Surrogate-model predictions

## α-Al2O3, Te occupying one O site next to a single Al vacancy
ML-predicted HSE06 results
reaction energy gain for Te_O(+3) + v_Al(+2) → Te_O–v_Al(+5): 6.51 eV

## alpha-quartz SiO2 (space group P3221), oxygen interstitial beside carbon substituting for oxygen
ML-HSE06 results
remark: shallow levels aren't counted
ε(0/-1) referenced to the valence band edge: 5.16 eV

## rutile GeO2, nearest-neighbor pair of interstitial germanium and substitutional chlorine on the oxygen sublattice
ML-predicted HSE06 results
binding energy (positive if they attract) (Cl_O(+1) + Ge_i(+4) → Cl_O–Ge_i(+5)): -1.36 eV

## silicon, interstitial Cr next to interstitial Cr
estimated HSE06 results
equilibrium binding energy at the conduction band's bottom: 0.98 eV

## cubic BN, Nb on B's site next to interstitial Na
estimated HSE06 results
binding energy, neutral complex from neutral partners: 2.19 eV

## 4H-SiC (space group P63mc), K on the C sublattice in the first coordination shell of the Cl_C substitutional defect
ML-HSE06 results
remark: shallow levels aren't counted
+5/+4 level relative to the VBM: 0 eV

## tetragonal SrTiO3 (space group I4/mcm), Be_Sr-F_O complex
ML-HSE06 results
binding energy (positive if they attract) (Fermi level at the host's own trapped hole's level): 0.05 eV

## SnO (space group P4/nmm), interstitial hafnium diffusion, tetragonal, charge +2
ML-HSE06 results
migration barrier: 1.44 eV